## MnRuPt2O6 in Cmmm
ML-HSE06 results
electronic part of the relative permittivity (ε_el): 8.6

## Ca2Gd4CoBiO11 in P4_2/nnm
ML-HSE06 results
electronic part of the relative permittivity (ε_el): 4.46

## ZnGe4O8 in P1
ML-r2SCAN+U and HSE06 results
electronic part of the relative permittivity (ε_el): 3.51

## LaScO3 in I4/mcm
ML-r²SCAN results
electronic part of the relative permittivity (ε_el): 4.72

## Sc4Hg3Bi6S18 in Fd-3m
ML-r²SCAN results
clamped-ion permittivity ε_∞ computed with the r2SCAN functional: 9.6

## ZnAl2SiN4 in I-42m
ML-HSEsol results
electronic part of the relative permittivity (ε_el): 4.41

## K2AsO3 in Pban
ML-r²SCAN results
clamped-ion permittivity ε_∞ computed with the r2SCAN functional: 2.59

## Ca3Gd3Lu4Al3O20 in Aem2
ML-r²SCAN results
electronic part of the relative permittivity (ε_el): 4.11

## NiMo4S8 in P63mc
ML-r²SCAN results
electronic part of the relative permittivity (ε_el): 15.6

## Bi3ScO6 in R-3
ML-r2SCAN and r2SCAN+rVV10 results
electronic part of the relative permittivity (ε_el): 5.44

## CdScO(BO3) in Ccc2
ML-HSE06 results
electronic part of the relative permittivity (ε_el): 3.54

## SnPtSO6 in I4cm
ML-r²SCAN results
clamped-ion permittivity ε_∞ computed with the r2SCAN functional: 4.50

## Mn4SnH2Si4B2O18 in P-1
ML-r2SCAN+U and HSE06 results
electronic part of the relative permittivity (ε_el): 2.87

## HgMgSi2Sb3P in P1
ML-HSE06, on the structure from r2SCANh results
optical dielectric constant ε_∞ calculated with HSE06: 12.1

## MgNb2O6 in C2/m
ML-r2SCAN+U results
electronic part of the relative permittivity (ε_el): 4.21

## LiZn6Mo16TcO56 in P1
ML-r2SCAN and HSE06 results
electronic part of the relative permittivity (ε_el): 3.29

## Y7Sc9O24 in Pbam
ML-r²SCAN results
electronic part of the relative permittivity (ε_el): 4.23

## MgAl4As4S in I-4
ML-r²SCAN results
clamped-ion permittivity ε_∞ computed with the r2SCAN functional: 7.26

## PdAu2F8 in P2_1/c
ML-r2SCAN and HSE06 results
electronic part of the relative permittivity (ε_el): 3.03

## Ba3Mg9Be8O20 in Pccn
ML-r2SCAN and HSE06 results
electronic part of the relative permittivity (ε_el): 3.06

## K5ZnZrTaO5F6 in P4/nmm
ML-PBEsol+U results
electronic part of the relative permittivity (ε_el): 3.05

## NaB3As in C2
ML-HSE06 results
electronic part of the relative permittivity (ε_el): 5.95

## Ca2SiGeO6 in P2_1/c
ML-r²SCAN results
clamped-ion permittivity ε_∞ computed with the r2SCAN functional: 3.72

## BaGa2As2 in P2/m
ML-r²SCAN results
electronic part of the relative permittivity (ε_el): 12.2